{"compound": "Zr(0001)/orthorhombic perovskite-type CaSnO3(001) interface", "method": "ML-r2SCAN+rVV10 with HSE06 band edges", "electron barrier [eV]": 0.1}
{"compound": "Mo(110)/thortveitite-type Y2Si2O7(111) interface", "method": "ML-r2SCAN+rVV10 with HSE06 band edges", "electron barrier [eV]": 2.0}
{"compound": "TiN(001)/orthorhombic perovskite-type LaInO3(100) interface", "method": "ML-r2SCAN+rVV10 with HSE06 band edges", "electron barrier [eV]": 0.8}
{"compound": "Pt3Sn(111)/rock salt-type NaF(110) interface", "method": "ML-r2SCAN+rVV10 with HSE06 band edges", "electron barrier [eV]": 3.9}
{"compound": "Ta(110)/wurtzite-type ZnO(11−20) interface", "method": "ML-r2SCAN+rVV10 with HSE06 band edges", "electron barrier [eV]": -0.3}
{"compound": "Cd(0001)/shcherbinaite-type V2O5(001) interface", "method": "ML-r2SCAN+rVV10 with HSE06 band edges", "electron barrier [eV]": 0.5}
{"compound": "Al(111)/ilmenite-type ZnTiO3(0001) interface", "method": "ML-r2SCAN+rVV10 with HSE06 band edges", "electron barrier [eV]": 1.0}
{"compound": "Zr(0001) on LaAlO3(10−14) (rhombohedral perovskite structure)", "method": "ML-r2SCAN+rVV10 with HSE06 band edges", "electron barrier [eV]": 0.9}
{"compound": "Pb(111)/SiO2(0001) (quartz type) interface", "method": "ML-r2SCAN+rVV10 with HSE06 band edges", "electron barrier [eV]": 1.9}
{"compound": "Co(0001)/rock salt-type BaO(001) interface", "method": "ML-r2SCAN+rVV10 with HSE06 band edges", "electron barrier [eV]": 1.3}
{"compound": "Tl(0001)/Al2O3(11−20) (corundum type) interface", "method": "ML-r2SCAN+rVV10 with HSE06 band edges", "electron barrier [eV]": 2.5}
{"compound": "Re(0001)/rock salt-type LiF(110) interface", "method": "ML-r2SCAN+rVV10 with HSE06 band edges", "electron barrier [eV]": 6.0}
{"compound": "Zr(0001) on ZnF2(110) (rutile structure)", "method": "ML-r2SCAN+rVV10 with HSE06 band edges", "electron barrier [eV]": 1.1}
{"compound": "Mo(110)/fluorite-type CaF2(111) interface", "method": "ML-r2SCAN+rVV10 with HSE06 band edges", "electron barrier [eV]": 3.2}
{"compound": "Cu(001)/zircon-type YVO4(100) interface", "method": "ML-r2SCAN+rVV10 with HSE06 band edges", "electron barrier [eV]": 0.3}
{"compound": "Zn(0001)/rhombohedral oxyfluoride-type YOF(0001) interface", "method": "ML-r2SCAN+rVV10 with HSE06 band edges", "electron barrier [eV]": 2.9}
{"compound": "Au(001) on SrO-ended SrTiO3(001) (cubic perovskite structure)", "method": "ML-r2SCAN+rVV10 with HSE06 band edges", "electron barrier [eV]": 1.9}
{"compound": "CuAu(101) on Al2O3(0001) (corundum structure)", "method": "ML-r2SCAN+rVV10 with HSE06 band edges", "electron barrier [eV]": 5.5}
{"compound": "Rh(111) on SiC(11−20) (4H structure)", "method": "ML-r2SCAN+rVV10 with HSE06 band edges", "electron barrier [eV]": 1.8}
{"compound": "Pd(111)/K-terminated cubic perovskite-type KMgF3(001) interface", "method": "ML-r2SCAN+rVV10 with HSE06 band edges", "electron barrier [eV]": 5.9}
{"compound": "Sn(100)/BN(110) (zinc blende type) interface", "method": "ML-r2SCAN+rVV10 with HSE06 band edges", "electron barrier [eV]": 2.3}
{"compound": "Ir(111)/wurtzite-type AlN(11−20) interface", "method": "ML-r2SCAN+rVV10 with HSE06 band edges", "electron barrier [eV]": 3.3}
{"compound": "Cu3Au(111)/In2O3(01−12) (corundum type) interface", "method": "ML-r2SCAN+rVV10 with HSE06 band edges", "electron barrier [eV]": 0.1}
{"compound": "Cu(001)/valentinite-type Sb2O3(100) interface", "method": "ML-r2SCAN+rVV10 with HSE06 band edges", "electron barrier [eV]": 1.1}
{"compound": "Cd(0001) on BiOCl(001) (matlockite structure)", "method": "ML-r2SCAN+rVV10 with HSE06 band edges", "electron barrier [eV]": -0.2}
{"compound": "Al3Sc(111)/cubic perovskite-type KMgF3(110) interface", "method": "ML-r2SCAN+rVV10 with HSE06 band edges", "electron barrier [eV]": 2.7}
{"compound": "CuZn(110)/Si3N4(10−10) (β-silicon nitride type) interface", "method": "ML-r2SCAN+rVV10 with HSE06 band edges", "electron barrier [eV]": 3.6}
{"compound": "RuAl(110)/thortveitite-type Sc2Si2O7(111) interface", "method": "ML-r2SCAN+rVV10 with HSE06 band edges", "electron barrier [eV]": 2.2}
{"compound": "Na(110)/zircon-type HfSiO4(101) interface", "method": "ML-r2SCAN+rVV10 with HSE06 band edges", "electron barrier [eV]": 2.3}
{"compound": "Al(001)/rhombohedral perovskite-type LaAlO3(10−10) interface", "method": "ML-r2SCAN+rVV10 with HSE06 band edges", "electron barrier [eV]": 1.3}
{"compound": "Mo(110)/baryte-type BaSO4(100) interface", "method": "ML-r2SCAN+rVV10 with HSE06 band edges", "electron barrier [eV]": 2.9}
{"compound": "TiN(001)/wolframite-type ZnWO4(010) interface", "method": "ML-r2SCAN+rVV10 with HSE06 band edges", "electron barrier [eV]": 0.2}